Crystal; Symmetry; System; Theory; Remark; Result
CuHfSnO5; P1; -; ML-DFT-r2SCAN; -; conduction-band effective mass 8 mₑ
YCuTeS; P3m1; interstitial H; an ML model of the study of a defect (r2SCAN+rVV10, against HSE06's band edges); further charges may be stable; defect formation energy at mid-gap under the most favorable growth conditions 1.4 eV
ordered Y2Se0.5S2.5; C2/m; -; ML-r2SCAN+rVV10; without LO-TO splitting; top zone-centre optical mode 316 1/cm
Ba2MgSi7Ag6Ir4; R-3m; Si_i diffusion, path: the easiest; ML-r2SCAN on a learned potential's paths; -; activation energy for migration 0.9 eV
monolayer arsenene on Mg(10-10); -; -; ML-r2SCAN+rVV10; -; rigid work of separation 0.5 J m-2
K3Na3CdBr8; R-3m; -; ML-r2SCAN+rVV10; -; conduction-band effective mass 0.5 mₑ
Zr12Si8SeS3; Pmm2; -; ML-DFT-r2SCAN; -; G-modulus 85 GPa
Sr0.5Pb0.5Zr0.25Ti0.75O3/La0.5Y0.5Al0.25Sc0.75O3 on PrScO3(001); -; -; an ML model of a dielectric-dependent hybrid with spin–orbit coupling; this method failed a lab check; VBM of Sr0.5Pb0.5Zr0.25Ti0.75O3 relative to La0.5Y0.5Al0.25Sc0.75O3 0.9 eV
Mg(AsH3)2Cl2; Imma; -; ML-DFT-HSE06; -; estimated band-gap energy 4.6 eV
Ta2H7C7Br3N8; P21/c; -; ML-DFT-HSE06; -; estimated band-gap energy 2.8 eV
Ce3Lu4Mn3GaS15; P-1; -; ML-r2SCAN+rVV10; -; conduction-band effective mass 4 mₑ
Si0.25Ge0.75/In0.5625Al0.4375As on GaAs(001); -; -; ML-HSE06 with spin–orbit coupling; this method failed a lab check; CBM of In0.5625Al0.4375As relative to Si0.25Ge0.75 0.0 eV
interface between AgMg(110) and fluorite-type BaF2(111); -; -; ML-r2SCAN+rVV10 with HSE06 band edges; -; electron barrier height 2.2 eV
NaSbO3/SrZr0.25Ti0.75O3 on SrTiO3(001); -; -; an ML model of a dielectric-dependent hybrid with spin–orbit coupling; this method failed a lab check; CBM of SrZr0.25Ti0.75O3 relative to NaSbO3 1.3 eV
WSe2(0001) [P63/mmc] on top of BaMoO4(001) [I41/a]; -; -; ML-r2SCAN+rVV10 with HSE06 band edges; -; VBM of WSe2 relative to BaMoO4 2.9 eV
Ca3PrCoO6; R-3c; -; ML-DFT-r2SCAN; without LO-TO splitting; top zone-centre optical mode 607 1/cm
Rb4Hf5O12; P-3m1; temperature: 300; ML-DFT-r2SCAN; -; direction-averaged phonon thermal conductivity of the isotopically pure crystal at 300 K from the Boltzmann transport equation with r2SCAN 5 W/(m K)
Cs2NaYBr6; R-3m; -; ML-DFT-HSE06; -; estimated band-gap energy 5.4 eV
monolayer SnO on NiTe2; -; -; ML-r2SCAN+rVV10 with HSE06 band edges; this method failed a lab check; electron barrier height 2.1 eV
PtTe/monolayer GaSe junction; -; -; ML-r2SCAN+rVV10 with HSE06 band edges; this method failed a lab check; electron barrier height 1.4 eV
HfZnON glass (22.3 at.% Hf, 19.8 at.% Zn, 45.2 at.% O and 12.8 at.% N); -; -; ML-r2SCAN+rVV10; a learned potential made the glass; E-modulus 127 GPa
KPdPS4; P42/mnm; -; ML-r2SCAN+rVV10; -; heat of formation -0.7 eV/atom
TiRuAl4; Cmcm; -; ML-DFT-r2SCAN; -; bulk modulus 132 GPa
Y3SnTe2; Immm; (013) surface; ML-r2SCAN+rVV10; -; E_vac − E_F 3.3 eV